Learned estimates of DFT results for known or invented materials.

Compound  Space group  Theory  Heat of formation [eV atom⁻¹]
RhBeCoC$_{2}$  I-4m2  ML-DFT (r2SCAN)  0.15
Ni$_{2}$Pt$_{8}$Si  C2/m  ML-DFT (r2SCAN)  -0.21